Estimates for ideal, clean interfaces

surrogate r2SCAN+rVV10 gives aluminum tantalate (010) deposited on beryllium oxide (112̄0) a work of separation of 2.16 J/m².